Machine-learning estimates, not calculations

Task: estimate the ML-predicted r2SCAN+rVV10 result for GaS(0001) (P63/mmc) grown on SrZn2P2(0001) (P-3m1).
Answer: work per unit area to separate the interface into two free surfaces 0.3 J/m²

Task: estimate the ML-predicted r2SCAN+rVV10 result for W(110) (Im-3m) grown on CaSb2O6(10-11) (P-31m) (remark: this method failed a lab check: work of separation).
Answer: work per unit area to separate the interface into two free surfaces 2.74 J/m²

Q: What does ML-predicted r2SCAN+rVV10 give for Y5Si3(10-10) (P63/mcm) grown on ScSi(001) (Cmcm)?
A: The work per unit area to separate the interface into two free surfaces is 2.02 J/m².

Task: estimate the ML-predicted r2SCAN+rVV10 result for MgGeAs2(110) (I-42d) grown on Al2O3(0001) (R-3c).
Answer: work per unit area to separate the interface into two free surfaces 1.02 J/m²

Q: What does ML-predicted r2SCAN+rVV10 give for MoGe2(100) (Pnma) grown on NdCd(100) (Pm-3m)?
A: The work per unit area to separate the interface into two free surfaces is 3.04 J/m².

Task: estimate the ML-predicted r2SCAN+rVV10 result for TiN(100) (Fm-3m) grown on NiF2(110) (P42/mnm) (remark: this method failed a lab check: work of separation).
Answer: work per unit area to separate the interface into two free surfaces 0.92 J/m²

Q: What does ML-predicted r2SCAN+rVV10 give for Ca3AsN(100) (Pnma) grown on ZnF2(110) (P42/mnm)?
A: The work per unit area to separate the interface into two free surfaces is 1.29 J/m².

Task: estimate the ML-predicted r2SCAN+rVV10 result for YMg(110) (Pm-3m) grown on CrO2(100) (P42/mnm).
Answer: work per unit area to separate the interface into two free surfaces 4.13 J/m²